ML-r2SCAN predicts that NaMg6YGe3O13(OH)F (space group P-1) has a G-modulus of 53 GPa. ML-r²SCAN+rVV10 with HSE06 band edges gives a TiSi2(111) (Fddd)/rhombohedral CuAlO2(01-12) Schottky contact (remark: this method failed a lab check) a φ_Bn of 1.54 eV. ML-HSE06 gives As6PdO3S2 (space group C2/m) a predicted bandgap energy of 1.51 eV. ML-HSE06 with spin-orbit coupling where it matters predicts that InBiSe (space group R-3m) has an electron effective mass of 0.108 mₑ. ML-r²SCAN+rVV10 gives triclinic C7H6BrN3O (space group P-1) (remark: without LO-TO splitting) an ω_max(Γ) of 3210 1/cm. ML-r²SCAN+rVV10 gives the Cr(110)/Co-terminated FeSi-structured CoSi(111) interface (remark: this method failed a lab check) a work of separation of 4.06 J/m². ML-r2SCAN predicts that rhombohedral K3ZnSc4 (space group R-3m) has a bulk elastic modulus of 17.2 GPa. ML-r²SCAN+rVV10 predicts that a hexagonal C(0001)/MoS3(100) (Pnma) stack (remark: this method failed a lab check) has a work of separation of 0.31 J/m². ML-r2SCAN predicts that the (100) surface of MgPt2Ag (space group I4/mmm) has a γ_surf of 1.52 J/m². ML-r2SCAN gives a Hf3Ni/amorphous ZrO2 gate stack (remark: a learned potential made the glass; this method failed a lab check) a WF_eff of 3.68 eV. an ML model of a learned potential gives amorphous Ge-Al-Ta-O (cation ratio Ge:Al:Ta = 65:29:6) a volumetric mass density of 3.46 g/cm3. ML-r2SCAN gives orthorhombic MnPd5Li2 (space group Cmcm) a bulk elastic modulus of 116 GPa. ML-r²SCAN+U gives triclinic Sc5Sr5O13 (space group P-1) an electron effective mass of 5.6 mₑ. ML-RPBE gives the tetragonal Sn4ZnAl3Gd8(301) surface (space group I4/mcm) an E_ads(H) from RPBE of -0.74 eV. ML-r²SCAN+rVV10, without spin-orbit coupling, over all directions predicts that cubic MgCaS2 (space group Fd-3m) has an electron effective mass of 0.46 mₑ. ML-r2SCAN predicts that the tetragonal AgZrMg4(111) surface (space group P4/mmm) has a work function φ of 3.77 eV. ML-HSE06 gives the point defect Fe_{Ta} in monoclinic TaGaBaO5 (space group C2/c) (remark: further charges may be stable) an ε(1+/0) − E_v of 0.59 eV. ML-r2SCAN predicts that the (102) surface of Na4Bi3 (space group I4/mmm) has a work function φ of 3.20 eV. ML-r2SCAN predicts that hexagonal ZrMnV (space group P-62m) has a G-modulus of 57 GPa. ML-r2SCAN predicts that the (100) surface of Sr2Si (space group Pnma) has a γ_surf of 0.61 J/m². ML-r²SCAN+rVV10 with HSE06 band edges predicts that the point defect H_{i} in orthorhombic HfMgTeO6 (space group P21212) (remark: further charges may be stable) has an ε(1+/0) − E_v of 3.80 eV. ML-r²SCAN+rVV10 with HSE06 band edges predicts that Mg on Cu's site in Cu2CdGeTe2Se2 (space group C2) (remark: further charges may be stable) has an ε(1+/0) − E_v of 0.76 eV. ML-r²SCAN with HSE06 band edges gives the H-terminated diamond(110)/Sc2Pt interface (remark: this method failed a lab check) a φ_Bn of 4.61 eV. ML-r2SCAN predicts that tetragonal Tm18Sb10As5P3 (space group I4/mmm) has a bulk elastic modulus of 76 GPa. ML-r²SCAN with HSE06 band edges gives the point defect Si_{B} in monoclinic Ba2CaB2O6 (space group C2/m) (remark: further charges may be stable) an ε(0/1-) − E_v of 3.88 eV. ML-r2SCAN gives orthorhombic MoSc5C6 (space group Cmcm) a G-modulus of 118 GPa. ML-r2SCAN predicts that amorphous Al24.2Si16.1O41.8N17.9 (remark: a learned potential made the glass) has a predicted gap with tail states of 3.42 eV. ML-r2SCAN predicts that a single Au ↔ Ni site swap in orthorhombic AuNiZr (space group Cmcm) (charge: 0) has a total energy change on exchanging the positions of two nearby atoms of 0.73 eV. ML-r2SCAN predicts that monoclinic IrAg3F7 (space group Cm) has a hole effective mass m_p* of 6.0 mₑ. ML-r²SCAN+rVV10 with HSE06 band edges gives Fd-3m ZnRh2O4(110) on Pnna GeAsSe(001) a ΔE_v (film relative to the substrate) of -0.04 eV. ML-r2SCAN gives (Ba,Sm)O_x-inserted amorphous SiO2/HfO2 (inserted cations: 50% Ba, 50% Sm) (remark: a learned potential made the glass; this method failed a lab check; the HfO2 is largely crystalline) a gate threshold voltage shift of -1.003 V. an ML model of a learned potential gives amorphous Si47Ba35Ti18 oxynitride with 37% N a volumetric mass density of 3.92 g/cm3.